Estimates, from a fitted model

# ML-estimated band gap energy [eV]; ML-estimated formation enthalpy [eV atom⁻¹]; ML-estimated volume per atom [Å³]
Cu2Ba0.92Ge0.08S3 = 1.24 -0.94 20.6
Hg3PSe4Br = 2.25 -0.29 27.1
In0.29Fe1.71O3 = 2.08 -1.71 10.65
Cs2Se = 3.26 -1.32 44.1
Na0.3Y1.92Ho0.08O2.92 = 5.98 -3.72 14.15
Rb2Nd2Ge3O10 = 4.70 -2.60 15.56
Rb0.2K0.8Nb3Te2O12 = 3.51 -2.24 14.88
B3CsS5 = 3.49 -0.76 22.8
KSn0.84W1.16O6 = 3.57 -2.19 15.13
B4P4Ru = 1.91 -0.50 11.65
Sc0.03In0.97Ag1.75Sb5.75Se11 = 0.93 -0.28 26.2
Cd0.64Hg0.36Te = 0.63 -0.37 33.6
AgBaCS3F = 3.35 -1.29 21.6
SrTiSiO5 = 3.57 -3.32 12.17
Al0.85Ga0.15As0.45Sb0.55 = 1.51 -0.39 25.8
K2PdC0.6Si1.4 = 1.69 -0.19 25.8